Estimated by a model fitted to DFT

Within estimated r2SCAN+rVV10, the cubic NdCd(110)/orthorhombic LiB3O5(100) interface (remark: this method failed a lab check: work of separation) is found to have a work of separation of 1.03 J/m².